| Formula | Space group | Case | Method | Remark | Result |
|---|---|---|---|---|---|
| AsRhSe | P213, no. 198 | neutral vacant arsenic site, As-rich growth conditions | ML-r2SCAN+rVV10 | - | defect formation energy 3.55 eV |
| solid solution of gold in iridium at a temperature of 450 K | - | - | ML-DFT-r2SCAN | - | ΔG_seg (bulk → GB) -0.73 eV |
| Cu4Sn3Ge3O16 | P21, no. 4 | - | ML-DFT-r2SCAN | - | K0 139 GPa |
| Eu3Dy2Si3 | P4/mbm, no. 127 | - | ML-DFT-r2SCAN | 4f levels left out | predicted Eg 0.00 eV |
| Th2ZrAl11Ga22CoRu2 | R3, no. 146 | - | ML-DFT-r2SCAN | - | formation energy -0.26 eV atom⁻¹ |
| LiPdIrF6 | P-31c, no. 163 | - | ML-DFT-r2SCAN | - | modulus of rigidity (G) 25.4 GPa |
| aluminum (Al) | P63/mmc, no. 194 | (0001) slab | ML-DFT-r2SCAN | - | WF 4.13 eV |
| Ac4Ti3Cu3Au3O18 | Pna21 | - | ML-DFT-r2SCAN | - | predicted Eg 0.82 eV |
| AgCdCl3 | P-1 | - | ML-r2SCAN+rVV10 | - | effective mass of holes 3.10 m_0 |
| C2/m As2Te3(001) on Pmc21 AlGaN2(100) [wurtzite (11-20)] | - | - | ML-r2SCAN+rVV10 with HSE06 band edges | - | valence band offset ΔEv (positive if lower in AlGaN2) 1.69 eV |
| BiIF2 | P3m1, no. 156 | - | ML-DFT-r2SCAN | - | effective mass of holes 1.45 m_0 |
| lanthanum disilicate (La2Si2O7) | C2/m, no. 12 | zirconium substituting for lanthanum | ML-DFT-HSE06 | further charges may be stable | acceptor level (0/-) above Ev 6.18 eV |
| platinum(II) bromide (PtBr2) | P21/c, no. 14 | (100) slab, from the bulk band edges | ML-r2SCAN+rVV10 | - | ionization energy 5.99 eV |
| amorphous Si75Al25 oxynitride with 64% N | - | - | ML-DFT-r2SCAN | a learned potential made the glass | static relative permittivity εr 7.9 |
| magnesium titanate (MgTiO3) | R3c, no. 161 | - | ML-DFT-r2SCAN | - | high-frequency dielectric constant 4.71 |
| La2Al2In(211) | P4/mbm, no. 127 | - | ML-DFT-r2SCAN | - | WF 3.34 eV |
| RaZnO2 | Pmc21, no. 26 | radium vacancy hopping, ion charge: 2, path: the easiest | ML-r2SCAN on a learned potential's paths | - | migration energy barrier 1.19 eV |
| Ca3Y6Sc2S15(311) | F-43m, no. 216 | - | ML-RPBE | - | RPBE ΔE_ads(*C) 3.93 eV |
| CeErZn10Ru2 | I4/mmm, no. 139 | - | ML-DFT-r2SCAN | - | modulus of rigidity (G) 54 GPa |
| Zr8Cu2Ni4Sn3Rh7 | I4mm, no. 107 | - | ML-DFT-r2SCAN | - | predicted Eg 0.00 eV |
| Cu3Ti2Ta2O12 | P-42m, no. 111 | - | ML-PBEsol+U | - | high-frequency dielectric constant 7.30 |
| K2Sc2Sb2O | I4/mmm, no. 139 | - | ML-r2SCAN+rVV10 | - | plasma frequency 0.92 eV |
| TiCuGa | P-6m2, no. 187 | - | ML-DFT-r2SCAN | - | formation energy -0.37 eV atom⁻¹ |
| Hf2ZrPtAu2Al3 | Amm2, no. 38 | - | ML-DFT-r2SCAN | - | K0 157 GPa |